Machine-learning estimates, not calculations

Q: What does ML-r2SCAN+rVV10 give for a P6/mmm MgB2(10-11)/P4/mmm PdHg(110) junction?
A: The work of separation per unit area is 2.06 J/m^2.

Q: What does ML-r2SCAN+rVV10 give for a Fm-3m HfO2(110)/R-3c NaNO3(10-11) junction?
A: The work of separation per unit area is 0.87 J/m^2.

Q: What does ML-r2SCAN+rVV10 give for a Fm-3m Na2Se(111)/P4/nmm BiOI(001) junction?
A: The work of separation per unit area is 0.25 J/m^2.

Q: What does ML-r2SCAN+rVV10 give for an I4/mmm K2HgO2(001)/R-3m NaInS2(10-14) junction?
A: The work of separation per unit area is 0.47 J/m^2.

Q: What does ML-r2SCAN+rVV10 give for a Fd-3m HfW2(100)/Fd-3m MgIn2S4(100) junction (remark: this method failed a lab check: work of separation)?
A: The work of separation per unit area is 3.53 J/m^2.

Task: estimate the ML-r2SCAN+rVV10 result for a Fd-3m LaRh2(111)/P6/mmm YB2(10-11) junction.
Answer: work of separation per unit area 2.94 J/m^2

Q: What does ML-r2SCAN+rVV10 give for a P4_2/mnm CrO2(110)/P6/mmm ZrB2(10-11) junction?
A: The work of separation per unit area is 3.05 J/m^2.

Task: estimate the ML-r2SCAN+rVV10 result for a P6_422 TaSi2(0001)/Fd-3m SrPd2(111) junction.
Answer: work of separation per unit area 2.5 J/m^2

Task: estimate the ML-r2SCAN+rVV10 result for an Im-3m V(110)/P6_3mc CdS(11-20) junction (remark: this method failed a lab check: work of separation).
Answer: work of separation per unit area 2.56 J/m^2

Task: estimate the ML-r2SCAN+rVV10 result for a P6_3/mmc NiAs(10-10)/P4_2/mnm TiO2(100) junction (remark: this method failed a lab check: work of separation).
Answer: work of separation per unit area 0.32 J/m^2

Q: What does ML-r2SCAN+rVV10 give for Pm-3m TbHg(100) on P-6m2 MoC(10-11)?
A: The work of separation per unit area is 3.63 J/m^2.

Task: estimate the ML-r2SCAN+rVV10 result for a P-42_1c Pd4Se(100)/Pm-3m NdCd(100) junction.
Answer: work of separation per unit area 4.47 J/m^2

Q: What does ML-r2SCAN+rVV10 give for F-43m CdSe(110) on Fm-3m NaH(100)?
A: The work of separation per unit area is 0.43 J/m^2.

Task: estimate the ML-r2SCAN+rVV10 result for a P6_3/mmc Be(0001)/Fd-3m ZnGa2O4(100) junction (remark: this method failed a lab check: work of separation).
Answer: work of separation per unit area 2.68 J/m^2

Q: What does ML-r2SCAN+rVV10 give for a P6_3/mmc RhTe(10-10)/Pnnm Pd2B(110) junction?
A: The work of separation per unit area is 1.47 J/m^2.

Task: estimate the ML-r2SCAN+rVV10 result for P6/mmm SrAg5(11-21) on Fm-3m Pt(111).
Answer: work of separation per unit area 2.99 J/m^2